Crystal & Space group & Case & Theory & Remark & Ionization energy [eV] \\
\hline
CuCrGeS4 & Imma & (100) surface, from the bulk band edges & ML-r2SCAN+rVV10 & - & 5.67 \\
Fr$_2$Cs$_3$Te$_5$O$_{10}$F$_5$ (010) & P-1 & from the bulk band edges & ML-HSE06 & - & 6.13 \\
RbH2PO4 & P21/m & (100) surface, from the bulk band edges & ML-HSE06 & - & 7.63 \\
YGaO3 & R-3 & (01-12) surface, from the bulk band edges & ML-HSE06 & - & 6.44 \\
Hf$_3$BeCdPb$_3$S$_{11}$ (110) & P2$_1$2$_1$2$_1$ & from the bulk band edges & ML-r2SCAN+rVV10 & - & 6.00 \\
NaBiO2 & R-3m & (0001) surface, from the bulk band edges & ML-r2SCAN+rVV10 & - & 2.82 \\
AlGa$_2$VO$_6$ (11-1) & C2/c & from the bulk band edges & ML-HSE06 & - & 6.99 \\
BaZn$_2$As$_2$ (10-11) & P-3m1 & from the bulk band edges & ML-r2SCAN+rVV10 & - & 3.55 \\
SrV(AlO$_4$)$_2$ (101) & C2/m & from the bulk band edges & ML-r2SCAN+U & - & 6.62 \\
Ni$_6$Ge$_3$Te$_4$As$_2$O$_{24}$ (010) & Pmm2 & from the bulk band edges & ML-r²SCAN & - & 6.62 \\
RaCa$_2$(CO$_3$)$_2$F$_2$ (110) & Cmcm & from the bulk band edges & ML-HSE06 & - & 6.68 \\
GaInSb$_2$ (110) & I-42d & from the bulk band edges & ML-r2SCAN+rVV10 & - & 4.67 \\
Sr$_4$As$_2$O (001) & I4/mmm & from the bulk band edges & ML-HSE06 & - & 3.72 \\
Zr$_6$Si$_2$Ni$_9$O$_{25}$ (100) & I4/mmm & from the bulk band edges & ML-HSE06 & - & 6.84 \\
spinel MgHo$_2$Se$_4$ (111) & - & from the bulk band edges & ML-r²SCAN & 4f levels left out & 5.19 \\
In$_2$Ti$_2$O$_7$ (001) & C2/m & from the bulk band edges & ML-r²SCAN & - & 7.81 \\
Sc$_3$GaGe$_3$S$_9$ (01-1) & P-1 & from the bulk band edges & ML-HSE06 & - & 5.85 \\
Ag$_2$HfSe$_3$ (100) & C2/m & from the bulk band edges & ML-HSE06 & - & 5.57 \\
BaMg$_2$As$_2$ (0001) & P-3m1 & from the bulk band edges & ML-HSE06 & - & 4.12 \\
Ba$_3$ZrTi$_2$O$_9$ (001) & P2/m & from the bulk band edges & ML-r²SCAN & - & 4.87 \\
Sr5TeSe4 & Immm & (010) surface, from the bulk band edges & ML-HSE06 & - & 4.84 \\
Ba$_2$SF$_2$ (103) & I4/mmm & from the bulk band edges & ML-r2SCAN+rVV10 & - & 4.16 \\
Ba$_7$In$_2$S$_6$F$_8$ (013) & P-1 & from the bulk band edges & ML-r²SCAN & - & 4.69 \\
Ca$_2$ZrO$_4$ (110) & Pbam & from the bulk band edges & ML-HSE06 & - & 4.98 \\